Properties predicted by machine learning for real and hypothetical materials:

crystal & symmetry & case & theory & solution energy relative to the elemental solute [eV] \\
\hline
Bi & C2/m & rhodium dissolved at low concentration & ML-r2SCAN+rVV10 & 0.7 \\
Sn & I4₁/amd & magnesium dissolved at low concentration & ML-DFT (r2SCAN) & 0.0 \\
Rh & Fm-3m & dilute Sc solute & ML-DFT (r2SCAN) & -2.4 \\
Cu & P6₃/mmc & ruthenium dissolved at low concentration & ML-DFT (r2SCAN) & 1.0 \\